Surrogate-model predictions

ML-estimated r2SCAN+rVV10 predicts that hexagonal Nb₂AlC(0001) on tetragonal HgCdTe₂(100) [zincblende (110)] (remark: this method failed a lab check: work of separation) has a work of separation of 2.5 J/m².

ML-estimated r2SCAN+rVV10 gives B2 HoRh(110) on cubic Cu₃Au(110) a work of separation of 3 J/m².